an ML model of the study of adsorption in HSE06 (starting from r2SCAN's structures) predicts that AlV2FeO8(-3 3 1) surface [P1, No. 1] has an energy of adsorption of OH from the Heyd–Scuseria–Ernzerhof (HSE06) functional of 1.7 eV.
ML-DFT (r2SCAN) predicts that Rh4In3Co(0 0 1) surface [P4/mmm, No. 123] has a ΔE_O* (r2SCAN) of 0.7 eV.
ML-RPBE predicts that Mg6Zr2TiPd24(1 1 0) surface [P4/mmm, No. 123] has an E_ads(C) from RPBE of 2.2 eV.
an ML model of the study of adsorption in HSE06 (starting from r2SCAN+rVV10's structures) predicts that the (010) surface of ZrSi2O6 [C2/c] has an E_ads(S) from HSE06 of 1.3 eV.
an ML model of the study of adsorption in HSE06 (starting from r2SCAN+rVV10's structures) predicts that BaAlGa7Sn7Te16(1 1 -1) surface [P-1, No. 2] has an E_ads(S) from HSE06 of -0.4 eV.
ML-RPBE predicts that the (010) surface of GdNi4Al [Cmmm] has an E_ads(H) from RPBE of -0.6 eV.
ML-RPBE predicts that Sc2MgGeP4(1 0 0) surface [P2/m, No. 10] has an E_ads(N) from RPBE of 0.3 eV.
ML-RPBE predicts that SiSe4(1 1 0) surface [P4/mcc, No. 124] has a *OH adsorption energy ΔE from RPBE of 1.1 eV.